Estimates from a network trained on simulations for materials that may not exist (not first-principles results)

When crystalline Lu/amorphous HfSiO4 is calculated with ML-r²SCAN (remark: a learned potential made the glass), the ideal work of separation with unrelaxed surfaces is 4.01 J/m^2.